Estimates for ideal, clean interfaces

Formula & Method & Remark & W_sep [J m-2] \\
\hline
Cu3TaTe4(110) grown on ScAlN2(010) [wurtzite (10-10)] & ML-estimated r²SCAN+rVV10 & - & 1.2 \\
Zr5Al3C(0001) grown on Cr2AlC(0001) & ML-estimated r²SCAN+rVV10 & - & 4.4 \\
LaPt2(100) grown on YZn(100) & ML-estimated r²SCAN+rVV10 & - & 2.9 \\
FeNi3(110) grown on NiAs(10-10) & ML-estimated r²SCAN+rVV10 & - & 3.5 \\
CoSi2(110) grown on InTe(111) & ML-estimated r²SCAN+rVV10 & - & 1.6 \\
Co2AlSi2(01-11) grown on NaCl(100) & ML-estimated r²SCAN+rVV10 & this method failed a lab check: work of separation & 0.3 \\
SrHg(111) grown on Ir(111) & ML-estimated r²SCAN+rVV10 & - & 2.7 \\
Pt(100) grown on PrCd(111) & ML-estimated r²SCAN+rVV10 & - & 4.3 \\
ZrMo2(100) grown on NbGa3(112) & ML-estimated r²SCAN+rVV10 & - & 4.2 \\
Ir4Si5(001) grown on TiAl(110) & ML-estimated r²SCAN+rVV10 & - & 3.5 \\
ZrS(001) grown on W2C(101) & ML-estimated r²SCAN+rVV10 & - & 2.5 \\
MoC(10-11) grown on PdTe(0001) & ML-estimated r²SCAN+rVV10 & - & 3 \\
NbRuSb(110) grown on CuInTe2(110) & ML-estimated r²SCAN+rVV10 & - & 2 \\
I-42d AgGaTe2(110) on F-43m ScNiBi(110) & ML-estimated r²SCAN+rVV10 & - & 1.6 \\
P63/m Nb3S4(10-10) on Pmmn TaNi3(010) & ML-estimated r²SCAN+rVV10 & - & 2.6 \\
IrSi(010) grown on HgIn(10-14) & ML-estimated r²SCAN+rVV10 & - & 2.1 \\
CaCN2(01-12) grown on Ca2ZnN2(001) & ML-estimated r²SCAN+rVV10 & - & 0.9 \\
HfRu(110) grown on ZnAl2O4(110) & ML-estimated r²SCAN+rVV10 & this method failed a lab check: work of separation & 2.3 \\
YSi(001) grown on TiGa3(112) & ML-estimated r²SCAN+rVV10 & - & 2 \\
CoPt(100) grown on AuSn(0001) & ML-estimated r²SCAN+rVV10 & - & 3.2 \\
RhSi(110) grown on Mo3Si(100) & ML-estimated r²SCAN+rVV10 & - & 4.1 \\
Pb(111) grown on MoSi2(110) & ML-estimated r²SCAN+rVV10 & - & 1.6 \\
RhTe(10-10) grown on PdCoO2(01-12) & ML-estimated r²SCAN+rVV10 & - & 0.9 \\
LaBi(100) grown on CaMg2N2(0001) & ML-estimated r²SCAN+rVV10 & this method failed a lab check: work of separation & 0.8 \\